Estimates for ideal, clean interfaces

We ran ML-estimated r²SCAN+rVV10 on the LiPb(11-20)/Ca(111) interface and found that its W_sep is 1.33 J m⁻². When the SmRh(111)/LiGa(111) interface is calculated with ML-estimated r²SCAN+rVV10, the W_sep is 2.13 J m⁻².